README: all listed values are machine-learned estimates of what the stated method would give and should not be cited as calculations or measurements. Some random noise has been added.

The ML-predicted r²SCAN number for the relaxed separation work (lower of the values for leaving the impurity on the film or on the substrate) of K (110) on N-ended Ta2N (0001) (ε-Fe2N type) with O at 5.0 atoms per nm² between them (remark: not checked against measurements) is 1.4 J m⁻².
Modelling substitutional Sn on the Mo site with an adsorbed Zr atom as its nearest neighbour in 1L-MoS2 with ML-predicted HSE06, one finds that the binding energy (separated minus paired, all defects neutral) is about 2.4 eV.
Note that the ML-predicted HSE06 binding energy Eb (positive means attraction) for neutral defects for substitutional bismuth on the oxygen site next to the hafnium interstitial in rutile GeO2 is about 0.4 eV.
For the vanadium adatom directly beside substitutional Li on the Te site in 1L-MoTe2, we find the ML-predicted HSE06 binding energy (energy released when two neutral defects form a neutral pair) to be 1.3 eV.
For the binding energy E_b (positive = bound) for neutral defects of a vacancy adjacent to an interstitial cobalt atom in Si-I, ML-predicted HSE06 yields about 3.9 eV.
Based on ML-predicted r²SCAN, the interface segregation energy (lowest-energy interface site minus semiconductor bulk site) for an interstitial O atom at the interface between CoSi2 and Si (111) (remark: an idealized interface) is estimated at 0.0 eV.
This section concerns the Ta (110)-on-Ti5Si3 (10-10) (Mn5Si3 type) interface carrying S at a dose of 1.3e15 cm^-2 (remark: this method has passed no lab check, and failed one on pairs that react), whose relaxed film-substrate work of separation in ML-predicted r²SCAN+rVV10 is about 2.5 J m⁻².
